{"compound": "trigonal CaO₈Zn₇", "space_group": "P3m1, no. 156", "method": "ML-HSE06", "electronic dielectric constant": 3.68}